Estimated by a model fitted to DFT

Formula, Space group, Case, Theory, Remark, Result
wurtzite GaN, -, F on the N sublattice as a nearest neighbour of the Nb-on-Ga substitution, ML-predicted HSE06, -, binding energy with the Fermi level at the conduction band's bottom 0.91 eV
"crystalline InGaZnO4, with Ga and Zn ordered in rows", -, nearest-neighbor pair of La substituting for In and a Be_In substitution, ML-predicted HSE06, shallow levels aren't counted, transition level above valence band (0/-1) 0.95 eV
diamond cubic Si, Fd-3m, first-neighbour pair formed by one Ge atom in place of a host Si atom and P substituting for Si, ML-estimated HSE06, -, binding energy of the neutral pair -0.01 eV
bixbyite Sc2O3, -, 1NN complex of In on the Sc sublattice with substitutional P on the O site, ML-estimated HSE06, shallow levels aren't counted, ε(-1/-3) referenced to the valence band edge 5.62 eV
zinc-blende CdTe, -, complex of Hf substituting for Cd and a H interstitial, surrogate HSE06, -, binding energy for E_F pinned at the valence band's top -0.49 eV
GeO2, -, "Br atom at an interstitial site in the +1 charge state, rutile", ML-r2SCAN, -, hopping barrier for long-range diffusion 0.69 eV
Al2O3, -, "Ni(i)(+1), θ-phase", ML-predicted HSE06, -, kinetic barrier to long-range diffusion 0.21 eV
α-quartz SiO2, P3221, Ga_Si-C_i complex, ML-HSE06, -, neutral complex dissociation energy 3.86 eV
WSe2, P63/mmc, "interstitial Re in charge state 0, bulk 2H", estimated r2SCAN, -, kinetic barrier to long-range diffusion 1.2 eV
HfZrO4, Pc, "complex of W on the Hf site and a Li interstitial, an ordered alloy", estimated HSE06, -, binding energy (positive if they attract) (W_Hf(+2) + Li_i(+1) → W_Hf–Li_i(+3)) 0.03 eV
GaSb-I, -, Cu_i-Li_i pair, ML-predicted HSE06, shallow levels aren't counted, thermodynamic charge transition level (+2/0) from the valence band 0.65 eV
bulk 2H-WS2, -, single K interstitial adjacent to C on the W sublattice, ML-predicted HSE06, -, neutral complex dissociation energy 2.02 eV
monoclinic hafnium(IV) oxide, -, vacancy on the Hf sublattice neighboring vanadium in an interstitial position, ML-HSE06, -, association energy (> 0 is attractive) for (V_Hf–vanadium_i)′′′ from V_Hf′′′′ + vanadium_i^• 3.17 eV
cubic BN, -, Sr atom occupying a B site next to Zn at a B site, ML-predicted HSE06, -, binding energy (positive if they attract) (Sr_B(+1) + Zn_B(0) → Sr_B–Zn_B(+1)) 0.98 eV
YF3, Pnma, "Cu migration by the interstitial mechanism, orthorhombic, charge +1", ML-HSE06, -, migration barrier 1.08 eV
zinc-blende SiGe, -, "O on Si's site next to interstitial F, an ordered alloy", ML-HSE06, -, equilibrium binding energy at the valence band's top 1.35 eV
zinc-blende ZnS, -, Hf_int with charge 0, estimated r2SCAN, -, activation energy for migration 1.27 eV
wurtzite ZnO, -, F_O-Zn_i pair, ML-estimated HSE06, -, binding energy (positive if they attract) (F_O(+1) + Zn_i(+2) → F_O–Zn_i(+3)) -1.17 eV
rhombohedral LaAlO3, R-3c, carbon interstitial beside silicon in place of one lanthanum atom, ML-HSE06, -, binding energy (positive if they attract) (Si_La(+1) + C_i(-2) → Si_La–C_i(-1)) 2.68 eV
beta-Si3N4, -, complex of an In_Si substitution and a Sr atom occupying a Si site, ML-HSE06, -, pair binding energy (In_Si(0) + Sr_Si(+1) → In_Si–Sr_Si(+1)) 0.8 eV
TiN, Fm-3m, "Ni migration by the vacancy mechanism, rock-salt, on N's site, paired with a vacancy of N", ML-estimated r2SCAN, -, migration barrier 3.34 eV
wurtzite AlN, -, O_N substitution paired with Sn replacing an Al atom, ML-HSE06, -, fixed-charge binding energy for O_N(+1) + Sn_Al(-1) → O_N–Sn_Al(0) 2 eV
ZnSe, -, "substitutional As on the Se sublattice diffusing with a Se vacancy, q = 0, zinc-blende", ML-predicted r2SCAN, -, migration energy 1.94 eV
4H-SiC, -, nearest-neighbour pair of Cl at a site normally held by C and Sc at a site normally held by Si, ML-estimated HSE06, -, binding energy (positive if they attract) (Cl_C(-1) + Sc_Si(-1) → Cl_C–Sc_Si(-2)) 0.78 eV
2H-MoS2, P63/mmc, nearest-neighbor pair of silicon at a molybdenum site and niobium at a molybdenum site, surrogate HSE06, shallow levels aren't counted, transition level above valence band (-2/-3) 1.26 eV
rock-salt MgO, -, complex of Y occupying one Mg site and the H interstitial at nearest-neighbour separation, estimated HSE06, -, Fermi-level-dependent binding energy at mid-gap -0.42 eV
cubic Y2O3, Ia-3, V_Y-Li_i pair, surrogate HSE06, -, defect-pair binding energy for v_Y(-3) + Li_i(+1) → v_Y–Li_i(-2) 2.41 eV
monoclinic ZrO2, P21/c, niobium on the zirconium site paired with titanium on the zirconium site, ML-HSE06, -, "energy lowering upon pairing, Nb_Zr(+1) + Ti_Zr(0) → Nb_Zr–Ti_Zr(+1) 0.09 eV"
β-Ga2O3, -, Lu substituting for Ga immediately neighbouring Be substituting for Ga, ML-HSE06, -, binding energy (positive if they attract) (Fermi level at the conduction band's bottom) 0.21 eV
rutile SnO2, P42/mnm, Ca on the Sn site paired with Na on the Sn site, ML-predicted HSE06, -, binding energy associated with Ca_Sn(-1) + Na_Sn(-1) → Ca_Sn–Na_Sn(-2) 1.11 eV
tetragonal SrTiO3, I4/mcm, Na on Sr's site next to Si on Sr's site, ML-estimated HSE06, -, equilibrium binding energy at mid-gap 0.07 eV
wurtzite BeO, -, nearest-neighbour configuration of Mo substituting for Be and one Zr atom in place of a host Be atom, estimated HSE06, -, binding energy (positive if they attract) (Mo_Be(+1) + Zr_Be(+2) → Mo_Be–Zr_Be(+3)) -1.11 eV